* monoclinic Ca1 O3 Re1 (P21/m, no. 11), for T = 300 K: ML-DFT (r2SCAN) median free path of the heat carriers 37 nm
* rhombohedral H4 La2 S1 (R-3m, no. 166), for T = 300 K: ML-r²SCAN+rVV10 median free path of the heat carriers 42 nm
* monoclinic Cd6 Mg7 S9 Se2 Te2 (P21, no. 4), for T = 300 K: ML-r²SCAN+rVV10 median free path of the heat carriers 106 nm
* orthorhombic C1 Li1 S1 (Pnma, no. 62), for T = 300 K: ML-DFT (r2SCAN) median free path of the heat carriers 10.6 nm
* CuCa2GaSe4 (I-42m), at 300 K: ML-DFT (r2SCAN) median free path of the heat carriers 5.3 nm
* trigonal Ge3 S2 Se1 (P3m1, no. 156), for T = 300 K: ML-r²SCAN+rVV10 median free path of the heat carriers 9.6 nm
* Zr4CrFeS6O6 (P1), at 300 K: ML-r²SCAN+rVV10 median free path of the heat carriers 17.0 nm
* orthorhombic Hg2 S3 Zn1 (P212121, no. 19), for T = 300 K: ML-r²SCAN+rVV10 median free path of the heat carriers 13.8 nm